ML estimates for materials that may not exist:

Crystal	Space group	System	Functional	Remark	Result
glassy Ta-Zr-O (cation ratio Ta:Zr = 78:22)	-	-	ML-r2SCAN with HSE06's shift	a learned potential made the glass; this method failed a lab check	predicted Tauc bandgap Eg 4.70 eV
H2P2Pt3Rb2Te2	C2/c, monoclinic	-	ML-r2SCAN+rVV10	-	predicted bandgap 0.76 eV
AlAsGe (11-20)	P3m1, trigonal	-	ML-RPBE	-	RPBE-calculated hydrogen adsorption energy ΔE_H* 0.19 eV
W5Si3 on CdTe(001)	-	-	ML-r2SCAN with HSE06 band edges	this method failed a lab check	n-type Schottky barrier 0.43 eV
As4OsPt	C2/m, monoclinic	-	ML-r2SCAN+rVV10	-	E_f -0.31 eV atom⁻¹
BaCd2MgO8Zn4	P1, triclinic	absolute temperature 300 K	ML-DFT-r2SCAN	-	isotopically pure lattice thermal conductivity 3.03 W m-1 K-1
CeO2 (110)/KLaS2 (10-14) interface	-	-	ML-r2SCAN+rVV10 with HSE06 band edges	-	valence band discontinuity ΔEv (positive if higher in CeO2) -1.60 eV
ordered Ga0.2Al0.8As	Imm2, orthorhombic	-	ML-r2SCAN and r2SCAN+rVV10	-	total (electronic + ionic) dielectric constant 10.8
β-Al0.25In0.25Ga1.5O3/β-(AlxGa1−x)2O3 (x = 0.625) heterojunction grown on β-Al0.5Ga1.5O3(−201)	-	-	an ML model of a dielectric-dependent hybrid with spin–orbit coupling	this method failed a lab check	valence band discontinuity ΔEv (positive if higher in β-Al0.25In0.25Ga1.5O3) 0.46 eV
NNi2Sc	R-3m, rhombohedral	-	ML-DFT-r2SCAN	-	E_f -0.72 eV atom⁻¹
F6InNaPb	P42nm, tetragonal	-	ML-DFT-r2SCAN	-	total (electronic + ionic) dielectric constant 8.9
glassy Te-As (5 at.% As, balance Te)	-	-	ML-r2SCAN+rVV10	a learned potential made the glass	ΔEf 0.13 eV atom⁻¹
La3O3Sb	C2/m, monoclinic	Se_{Sb}	ML-DD-RSH-CAM	further charges may be stable	acceptor level (0/-1) above Ev 0.98 eV
Ac2AlTiO5N	I4mm	interstitial H	an ML model of the study of a defect (r2SCAN, against HSE06's band edges)	further charges may be stable	formation energy of the defect with the Fermi level at mid-gap, under growth conditions that favour it 1.07 eV
As2SiZn	C222, orthorhombic	V_{Si}^0, Si-rich chemical potentials	ML-DFT-r2SCAN	-	energy of formation 2.44 eV
AlMg3N	Pm-3m, cubic	-	ML-DFT-r2SCAN	-	bulk resistivity at room temperature 14.5 μΩ cm